Ba3 O6 Rh1 Sc1 (R3̄c, no. 167) | ML-r²SCAN | bulk modulus 113 GPa
magnesium orthosilicate (Mg₂SiO₄) (P3̄m1, no. 164), phosphorus substituting for silicon (PSi), optimal growth conditions for forming the defect | ML-r²SCAN with HSE06 band edges (remark: further charges may be stable) | formation energy with Fermi level in mid gap 0.2 eV
Cd1 Hg1 S1 Se1 (R3m, no. 160), vanadium substituting for cadmium, optimal growth conditions for forming the defect | ML-r²SCAN+rVV10 with HSE06 band edges (remark: further charges may be stable) | formation energy with Fermi level in mid gap 0.9 eV
Cl1 In1 S1 (P3m1, no. 156) | ML-HSE | estimated band gap 3.3 eV
Zn(0001) on Pb-ended PbTiO3(100) (tetragonal perovskite structure) | ML-r²SCAN+rVV10 with HSE06 band edges | electron barrier 1.3 eV
Al0.5Ga0.5As0.625Sb0.375/In0.9375Ga0.0625P on InP(110) | ML-HSE06 + SOC (remark: this method failed a lab check) | electron barrier from the first layer into the second -0.6 eV
cubic CaO (100) with a cubic NbO (100) overlayer, fit 2 | ML-r²SCAN+rVV10 (remark: this method failed a lab check) | work of separation 1.2 J/m²
Cl4 H8 N4 Si1 (P4̄2₁c, no. 114) | ML-r²SCAN | bulk modulus 15 GPa